According to ML-r2SCAN, Ca₂As₃I in C2/c, No. 15 has an estimated band gap volume deformation potential of 1.03 eV.

At the ML-r2SCAN level, RhSrK₃SO₉ in P42₁2, No. 90 shows an estimated band gap volume deformation potential of -1.34 eV.

According to ML-r2SCAN, Ba₂S₂O₈ in Pm, No. 6 has an estimated band gap volume deformation potential of -4.96 eV.

At the ML-r2SCAN+U level, Sr₃Sc₂C₅O₁₅F₂ in C2/m, No. 12 shows an estimated band gap volume deformation potential of -2.46 eV.

At the ML-r2SCAN level, the gallium magnesium iridium oxide Ga₅MgIr₃O₁₆ in P1̄, No. 2 shows an estimated band gap volume deformation potential of 0.54 eV.

At the ML-r2SCAN level, LuY₂SbO₇ in Imma, No. 74 shows an estimated band gap volume deformation potential of -4.50 eV.

According to ML-r2SCAN, ScCN2 in P-1 has an estimated band gap volume deformation potential of 1.09 eV.

According to ML-r2SCAN+rVV10, the potassium arsenide K₂As₃ in Fmmm, No. 69 has an estimated band gap volume deformation potential of 0.50 eV.